Estimated by a model fitted to DFT

Calculations on Pbam Bi2Al4O9(001) on R-3 SbI3(01-12) with ML-predicted r²SCAN+rVV10 yield a W_sep of 0.61 J/m2.